Wherever a method is named below, the value is a machine-learned estimate of what it would give, not a calculation or measurement. Some random noise has been added.

With surrogate hybrid DFT (HSE06), the binding energy (positive if they attract) (between neutral defects) for interstitial Pt next to a Bi-on-O substitution in quartz (silica) (P3$_2$21) is 5.07 eV.
The surrogate hybrid DFT (HSE06) number for the binding energy (positive if they attract) (between neutral defects) of interstitial Mn next to interstitial Ru in 2H-MoS2 (P63/mmc) is 1.4 eV.
This section concerns a Sᵢ-Alᵢ pair in GaSb, whose binding energy E_b (neutral pair from neutral constituents, positive if bound) in surrogate hybrid DFT (HSE06) is 0.95 eV.
For an Al interstitial next to a H interstitial in cubic diamond (carbon), the pair binding energy (positive means attraction) for neutral defects expected from surrogate hybrid DFT (HSE06) is 3.61 eV.
Surrogate hybrid DFT (HSE06) predicts the complex binding energy (energy released on pairing) for neutral defects for interstitial Al next to interstitial Zn in zinc-blende GaSb (F-43m) to be about 0.8 eV.
In this work, the binding energy E<sub>b</sub> (positive = bound) for neutral defects for the Mo<sub>i</sub>-Nb<sub>i</sub> associate in tungstenite (tungsten disulphide) (No. 194) at the surrogate hybrid DFT (HSE06) level is 1.4 eV.
Surrogate hybrid DFT (HSE06) | Na on Be's site next to interstitial vanadium in wurtzite BeO (P63mc) | pairing energy for neutral pair from neutral constituents (positive means attraction) | 7.4 eV
